| Crystal | Space group | Method | Remark | Gap slope with pressure [meV/GPa] |
|---|---|---|---|---|
| YbOBr (ytterbium oxybromide) | R-3m | ML-r²SCAN+rVV10 | - | -1 |
| Li3AlN2 | P42/mnm | ML-r2SCAN meta-GGA | - | 16 |
| Gd2Mg6Co4SbO19 | I212121 | ML-r²SCAN+U | - | -6 |
| RhSi3P2 | P1 | ML-r2SCAN meta-GGA | - | 11 |
| Sb2Te2S | R-3m | ML-r²SCAN+rVV10 | - | -147 |
| CaZnSbF | P4/nmm | ML-r2SCAN meta-GGA | - | 11 |
| TeH3RbO4S | P21/c | ML-r²SCAN+rVV10 | - | -15 |
| rubidium antimonide RbSb | P212121 | ML-r²SCAN+rVV10 | - | 64 |
| Sn4OF6 | P212121 | ML-r2SCAN meta-GGA | - | -132 |
| Ba2CaSeO6 | Fm-3m | ML-r2SCAN meta-GGA | - | 61 |
| O12H12Br2BiN2 | C2/c | ML-r²SCAN+rVV10 | - | -33 |
| MgLa2SiN4 | Pmn21 | ML-r2SCAN meta-GGA | - | -4 |
| SrIn2F8 | C2/m | ML-r2SCAN meta-GGA | - | 54 |
| MgPd(CO3)2 | I4/mmm | ML-r2SCAN meta-GGA | - | -1 |
| chromium molybdenum fluoride CrMoF6 | I4/mmm | ML-r²SCAN+U | - | -10 |
| AgPbS2O8 | C2/m | ML-r²SCAN+rVV10 | - | 0 |
| Hf2Ti4V6Ge3S18 | R-3 | ML-r2SCAN meta-GGA | - | -7 |
| zinc scandium telluride ZnSc2Te4 | I-4 | ML-r²SCAN+rVV10 | - | -63 |
| lanthanum niobium bismuth oxide La2Nb3BiO12 | P-3m1 | ML-r2SCAN meta-GGA | - | -1 |
| Ca3Cu3Re2O13 | P-6m2 | ML-r2SCAN meta-GGA | - | -5 |
| ordered Li3In0.75Ga0.25N2 | P21 | ML-r2SCAN meta-GGA | - | 42 |
| W5TeO18 | P1 | ML-r²SCAN+U+rVV10 | - | 29 |
| Sr4Te3PbS2 | P2/c | ML-r²SCAN+rVV10 | - | -55 |
| sodium praseodymium telluride NaPrTe2 | I41/amd | ML-r²SCAN+rVV10 | 4f levels left out | -71 |
| yttrium copper magnesium selenide YCuMgSe3 | P21/m | ML-r2SCAN meta-GGA | - | -12 |
| iron indium titanium oxide FeInTiO5 | Cmc21 | ML-r²SCAN+U | - | 2 |
| NH4Co(HCO2)F2 | C2/c | ML-r²SCAN+U+rVV10 | - | -21 |
| NaIn(PO4)F | C2/c | ML-r2SCAN meta-GGA | - | 72 |
| BiNbO4 | C2/c | ML-r2SCAN meta-GGA | - | -23 |
| barium iridium hydride Ba3Ir2H12 | P-3m1 | ML-r2SCAN meta-GGA | - | 9 |
| scandium silver selenide ScAgSe2 | P-421m | ML-r2SCAN meta-GGA | - | -17 |
| yttrium indium sulfide YInS3 | P21/m | ML-r2SCAN meta-GGA | - | -39 |